Surrogate-model predictions

Calculations on Ge on Si's site next to P on Si's site in diamond cubic Si with ML-estimated HSE06 yield a binding energy of the complex formed via Ge_Si(0) + P_Si(+1) → Ge_Si–P_Si(+1) of -0.01 eV.

With estimated HSE06, we obtain for the Zn_Al substitutional defect immediately neighbouring Na at a site normally held by Al in theta-Al2O3 a binding energy (positive if they attract) (between neutral defects) of 0.62 eV.

Calculations on a single Ga atom replacing O paired with substitutional Sb on the Sn site at nearest-neighbour distance in cassiterite (SnO2) with ML-estimated HSE06 yield a binding energy (attraction positive) for Ga_O(+3) + Sb_Sn(+1) → Ga_O–Sb_Sn(+4) of -0.8 eV.

Calculations on the complex formed by a carbon-for-germanium substitution and an interstitial vanadium atom in α-quartz germanium(IV) oxide [P3₁21] with ML-HSE06 yield an E_bind ((C(Ge)–vanadiumᵢ)⁺¹ formed from C(Ge)⁰ + vanadiumᵢ⁺¹, energy cost of separating the pair) of 1.42 eV.

With surrogate HSE06, we obtain for a nearest-neighbor pair of an extra, interstitial nickel atom and a Ge_Al substitution in rhombohedral LaAlO3 a stabilization energy of the pair in Ge_Al(0) + Ni_i(0) + e⁻ → Ge_Al–Ni_i(-1) of 0.52 eV.

With ML-HSE06, we obtain for a Cu_i interstitial beside In at a Sc site in cubic Sc2O3 a charge-conserving binding energy for In_Sc(0) + Cu_i(-1) → In_Sc–Cu_i(-1) of 0.49 eV.

Calculations on the nearest-neighbour configuration of substitutional N on the O site and C at a site normally held by O in α-SnO [P4/nmm] with estimated HSE06 yield a binding energy (positive if they attract) (between neutral defects) of 0.98 eV.

Calculations on a nearest-neighbor pair of a Cu interstitial and a Ga_B substitution in hexagonal BN with ML-estimated HSE06 yield a complex binding energy for total charge 0 of 1.67 eV.

With ML-HSE06, we obtain for a nearest-neighbor pair of Nb in place of one Zn atom and a Mg_Zn substitution in wurtzite ZnO [P63mc] a binding energy of the neutral pair of 0.01 eV.

With ML-HSE06, we obtain for a Be atom occupying a Ga site paired with an O vacancy in InGaZnO4 [P2/m] (an ordered alloy) a binding energy (positive if they attract) (Be_Ga(-1) + v_O(+2) → Be_Ga–v_O(+1)) of 1.43 eV.

Calculations on a Lu atom occupying a Hf site beside La at a Hf site in polar orthorhombic HfO2 [Pca21] with ML-predicted HSE06 yield a binding energy evaluated at the host's own trapped hole's level of 0.69 eV.

With surrogate HSE06, we obtain for a nearest-neighbor pair of P in place of one C atom and a Bi_C substitution in 4H-SiC [P63mc] an equilibrium binding energy at the valence band's top of -0.75 eV.

With ML-predicted HSE06, we obtain for the V_Al-Cl_i complex in wurtzite AlN a binding energy evaluated at the conduction band's bottom of 0.09 eV.

With surrogate HSE06, we obtain for Li on Ga's site next to Y on Ga's site in monoclinic Ga2O3 a binding energy of the -1 complex of 0.33 eV.

Calculations on Ge on C's site next to interstitial Cl in diamond (C) with ML-HSE06 yield a complex binding energy with E_F at mid-gap of 0.12 eV.

Calculations on the nearest-neighbour pair of the In_Ce substitutional defect and Cd on the Ce sublattice in fluorite CeO2 with ML-estimated HSE06 yield a binding energy of the pair in charge state -3 of 0.04 eV.

With ML-HSE06, we obtain for the 1NN complex of the Cu_i defect with substitutional Mo on the In site in c-In2O3 a charge-neutral pair binding energy of 0.12 eV.

With surrogate HSE06, we obtain for S at a site normally held by O adjacent to La substituting for Cu in Cu2O [Pn-3m] a pair binding energy at total charge +1 of 0.11 eV.

Calculations on an extra, interstitial Na atom beside S in place of one O atom in orthorhombic Si2N2O with estimated HSE06 yield an energy released by the reaction S_O(0) + Na_i(+1) → S_O–Na_i(+1) of 0.24 eV.

With ML-estimated HSE06, we obtain for W on the Mo sublattice as a nearest neighbour of Mn occupying one Mo site in bulk 2H-MoS2 a pair binding energy (Mn_Mo(0) + W_Mo(0) → Mn_Mo–W_Mo(0)) of -0.12 eV.

Calculations on Nb on Zr's site next to interstitial Li in monoclinic ZrO2 with surrogate HSE06 yield an energy released by the reaction Nb_Zr(+1) + Li_i(+1) → Nb_Zr–Li_i(+2) of -0.05 eV.

With ML-predicted HSE06, we obtain for Mo on Ga's site next to a vacancy of Sb in zinc-blende GaSb [F-43m] a binding energy (positive if they attract) (between neutral defects) of 1.13 eV.

With ML-HSE06, we obtain for the N_O-Cu_i pair in α-quartz SiO2 an association energy for N_O(0) + Cu_i(+1) → N_O–Cu_i(+1) of 1.33 eV.

Calculations on the Be_i defect in the first coordination shell of the O vacancy in Hf0.5Zr0.5O2 in hafnia's polar orthorhombic form, with Hf and Zr in alternate (001) planes with ML-estimated HSE06 yield an energy released by the reaction v_O(-2) + Be_i(0) → v_O–Be_i(-2) of 1.44 eV.